# Predictions of a model fitted to DFT for real and hypothetical materials

We ran ML-r2SCAN meta-GGA on hexagonal Ba₄Co₅H₁₀ [P-6m2] and found that its μ_0M is 0.00 T.
We ran ML-r2SCAN meta-GGA on monoclinic AcBa₂IrO₆ [C2/m] and found that its E_coh (SOC) is 5.6 eV/atom.
When tetragonal In₅RhZr [P4/mmm] is calculated with ML-r2SCAN meta-GGA, the ε_2^inter(2 eV) is 21.
We ran ML-r2SCAN+rVV10 on triclinic C₉H₄Cl₃IrO [P-1] and found that its estimated E_g^dir is 2.2 eV.
When tetragonal CuGa₂Pt₆ [P4₂/mnm] is calculated with ML-r2SCAN meta-GGA, the ratio of absorption cross-section to particle volume for a small sphere suspended in water at wavelengths of 400 to 700 nm is 15 μm²/μm³.
When P-3m1 HfS2(0001) on Pm-3m SrTiO3(100), fit 2 is calculated with ML-r2SCAN+rVV10, the interface dipole (ID) is -0.2 eV.
We ran ML-r2SCAN meta-GGA on tetragonal GeIrLaNi₂ [I4mm] and found that its resistivity × MFP, worst axis is 27 ×10⁻¹⁶ Ω m².
When tetragonal AlNbO₆Pt [P4₂nm] is calculated with ML-r2SCAN+U and HSE06, the ω_LO,max is 833 cm-1.
When Tl2Ag12PbS9 [P31m] is calculated with ML-r2SCAN meta-GGA, the elastic constant C12 is 33 GPa.
When hexagonal B₄Sb₃Zn [P6₃/m] is calculated with ML-r2SCAN meta-GGA, the bulk modulus B is 58 GPa.
When a silver-site vacancy in orthorhombic silver tetrathioarsenate (Ag₃AsS₄) [Pmn2₁] is calculated with ML-r2SCAN with HSE06 band edges (remark: further charges may be stable), the transition level ε(-1/0) measured down from the CBM is 1.4 eV.
We ran ML-r2SCAN meta-GGA on monoclinic As₂Cu₁₆Ge₁₀Ni₂₄P₃ [C2/m] and found that its ε_2^inter(0.5 eV) is 70.
We ran ML-r2SCAN meta-GGA on orthorhombic Cu₄MnPd₃ [Immm] and found that its real part of the dielectric function at 633 nm is -7.
When monoclinic As₂SnTe₃Y₆ [C2/m] is calculated with ML-r2SCAN+rVV10, the lowest unscreened intraband plasma energy over electric-field directions is 3.1 eV.
When LiAl7O2N6 [P2/m] is calculated with ML-r2SCAN meta-GGA, the crystallographic density D_x is 3.0 g/cc.
When monoclinic As₂CsIrO₈ [P2₁/c] is calculated with ML-r2SCAN meta-GGA, the valence-band separation E_v1 − E_v2 within the VBM spin channel is 0.01 eV.
We ran ML-r2SCAN-L on hexagonal AsPt [P6₃/mmc] and found that its cell volume per atom is 18 A^3/atom.
When Ba2UAcPd [P4/mmm] is calculated with ML-r2SCAN meta-GGA, the LSPR quality factor −ε′/ε″ (λ = 633 nm) is 0.3.
We ran ML-r2SCAN meta-GGA on cubic InIr₅ [F-43m] and found that its spin polarization of the current is 12 %.
When DyHf15Zr12N8 [R3m] is calculated with ML-r2SCAN meta-GGA, the spectral extent of optical hyperbolicity is 0.00 eV.
We ran ML-r2SCAN with HSE06 band edges on a hydrogen interstitial in tetragonal BeCdTe₂ [P-4m2] (in the growth regime where the defect forms most readily) (remark: further charges may be stable) and found that its formation energy E_f of the defect with charge 0 for a Fermi level at the top of the valence band is 2.4 eV.
We ran ML-r2SCAN meta-GGA on cubic AlScY₄ [F-43m] and found that its ε_2^inter(3 eV) is 10.
When tetragonal Mn₄Os₅Pd [P4/mmm] is calculated with ML-r2SCAN meta-GGA, the volume dependence of the magnetic moment, ∂ln m/∂ln V is 1.3.
When trigonal F₆IrTlZn [P-31c] is calculated with ML-r2SCAN shifted to the HSE06 gap, the refractive index perpendicular to the c axis at 589 nm is 1.7.